Estimates for ideal, clean interfaces

| crystal | method | remark | work of separation [J/m²] |
|---|---|---|---|
| rhombohedral Sb2Te2Se(0001) on top of cubic SrCl2(111) | estimated r2SCAN+rVV10 | - | 0.18 |
| monoclinic Pt3Si(10-1) on top of hexagonal NbAu2(11-20) | estimated r2SCAN+rVV10 | - | 3.44 |
| Be(0001) deposited on polar orthorhombic hafnia-structured HfO2(100) | estimated r2SCAN+rVV10 | this method failed a lab check: a work of adhesion's change between two substrates | 1.17 |
| body-centered cubic Nb(111) on top of monoclinic Ni3Sn4(001) | estimated r2SCAN+rVV10 | - | 3.13 |
| Pd(001) deposited on ε-TaN-structured TaN(11−20) | estimated r2SCAN+rVV10 | this method has passed no lab check, and failed one on pairs that react | 2.45 |
| tetragonal Ta2B(001) on top of cation-ordered rock-salt Li3NbO4(100) | estimated r2SCAN+rVV10 | this method failed a lab check: work of separation | 1.97 |
| Ni(001) on NaF(110) (rock salt structure) | estimated r2SCAN+rVV10 | this method failed a lab check: a work of adhesion's change between two substrates | 0.68 |
| bcc Cr(110) on top of cubic Laves phase LuIr2(100) | estimated r2SCAN+rVV10 | - | 4.36 |
| monoclinic CoGe(001) on top of tetragonal BaWO4(001) | estimated r2SCAN+rVV10 | this method failed a lab check: work of separation | 1.24 |
| hexagonal NdGa2(10-12) on top of orthorhombic Cu2GeTe3(010) | estimated r2SCAN+rVV10 | - | 1.69 |
| orthorhombic V6Si5(010) on top of hexagonal TaSi2(10-11) | estimated r2SCAN+rVV10 | - | 4.03 |
| hexagonal PdTe(10-10) on top of rhombohedral PtTe(0001) | estimated r2SCAN+rVV10 | - | 0.49 |
| cubic LaMg2(110) on top of chalcopyrite AgAlTe2(110) | estimated r2SCAN+rVV10 | this method failed a lab check: work of separation | 1.68 |
| Fm-3m ScSe(100) on R-3m LiPb(01-12) | estimated r2SCAN+rVV10 | - | 0.57 |
| tetragonal Hf3Ge2(110) on top of orthorhombic CsCuO(100) | estimated r2SCAN+rVV10 | this method failed a lab check: work of separation | 1.71 |
| Ca(111) deposited on Co-terminated CoSi(111) | estimated r2SCAN+rVV10 | this method has passed no lab check, and failed one on pairs that react | 2.31 |
| rutile-type IrO2(100) on top of face-centered cubic Au(111) | estimated r2SCAN+rVV10 | - | 1.39 |
| orthorhombic Cs2P3(001) on top of tetragonal BAsO4(100) | estimated r2SCAN+rVV10 | - | 0.62 |
| cubic Fe(100) on top of cubic Ti2C(100) | estimated r2SCAN+rVV10 | - | 3.59 |
| P63/mmc Ti3SiC2(0001) on P6/mmm YbSi2(10-11) | estimated r2SCAN+rVV10 | - | 3.39 |
| tetragonal Ag2BaGeS4(001) on top of tetragonal K2PtCl4(001) | estimated r2SCAN+rVV10 | - | 0.38 |
| I41/a SrMoO4(001) on I41/amd In2S3(001) | estimated r2SCAN+rVV10 | - | 0.67 |
| P42/mnm MnF2(100) on F-43m CuCl(110) | estimated r2SCAN+rVV10 | - | 0.28 |
| NiAl(110) deposited on corundum-structured Ga2O3(11−20) | estimated r2SCAN+rVV10 | this method failed a lab check: a work of adhesion's change between two substrates | 1.61 |
| β-DyH2(110) on top of trigonal MgI2(0001) | estimated r2SCAN+rVV10 | this method failed a lab check: work of separation | 0.24 |
| I4/mmm Hf3Te2(001) on P6/mmm BaAg5(11-21) | estimated r2SCAN+rVV10 | - | 0.78 |
| AgMg(110) on N-ended Ti3AlN(111) (antiperovskite structure) | estimated r2SCAN+rVV10 | this method has passed no lab check, and failed one on pairs that react | 2.21 |
| hexagonal Cr2AlC(10-10) on top of hexagonal BeO(10-10) | estimated r2SCAN+rVV10 | this method failed a lab check: work of separation | 0.75 |
| cubic ZrRh3(110) on top of cubic Laves phase YRh2(100) | estimated r2SCAN+rVV10 | - | 3.95 |
| Pb(111) deposited on Sr-terminated SrMoO3(001) | estimated r2SCAN+rVV10 | this method has passed no lab check, and failed one on pairs that react | 0.73 |
| cubic CdSe(100) on top of spinel ZnCr2O4(100) | estimated r2SCAN+rVV10 | - | 1.87 |
| β-Co(110) on top of monoclinic Cu6Sn5(001) | estimated r2SCAN+rVV10 | - | 3.11 |